Learned estimates of DFT results:

tetragonal ordered ZnGe$_{0.5}$Si$_{0.5}$As$_2$(1 0 3) surface (space group I$\bar{4}$) by ML-r²SCAN+rVV10 -> surface energy per unit area 0.96 J m-2
Au8Co (space group I4/mmm), (301) surface by ML-DFT-r2SCAN -> surface energy per unit area 0.95 J m-2